{"formula": "a-Al₀.₄₉Si₀.₃₅Zr₀.₁₆O₀.₈₉₆N₀.₅₇₃", "xc": "ML-DFT (r2SCAN)", "remark": "a learned potential made the glass", "static dielectric constant": 10.7}
{"formula": "amorphous Mg50Sn29Ta21 oxide", "xc": "ML-DFT (r2SCAN)", "remark": "a learned potential made the glass", "static dielectric constant": 14.3}
{"formula": "amorphous 49.6Al₂O₃–47.3ZrO₂–3.1Ta₂O₅ (mol%)", "xc": "ML-DFT (r2SCAN)", "remark": "a learned potential made the glass", "static dielectric constant": 13.6}
{"formula": "amorphous La35Si27Y22Hf16 oxide", "xc": "ML-DFT (r2SCAN)", "remark": "a learned potential made the glass", "static dielectric constant": 16.8}
{"formula": "amorphous B58Ti22W20 oxide", "xc": "ML-DFT (r2SCAN)", "remark": "a learned potential made the glass", "static dielectric constant": 8.0}
{"formula": "amorphous Ti70Co30 oxide", "xc": "ML-DFT (r2SCAN)", "remark": "a learned potential made the glass", "static dielectric constant": 26.5}
{"formula": "amorphous 69.3SiO₂–28.8Ta₂O₅–2Ga₂O₃ (mol%)", "xc": "ML-DFT (r2SCAN)", "remark": "a learned potential made the glass", "static dielectric constant": 8.3}
{"formula": "a-Sb₅₃Ge₂₄Te₁₄S₉", "xc": "ML-DFT (r2SCAN)", "remark": "a learned potential made the glass", "static dielectric constant": 38.1}